Task: estimate the ML-HSE result for orthorhombic PdNiZnO4 (Imma, No. 74).
Answer: estimated band-gap energy 1.31 eV

Q: What does ML-evGW0 give for Tl2CaSe2 (P-3m1)?
A: The estimated band-gap energy is 1.81 eV.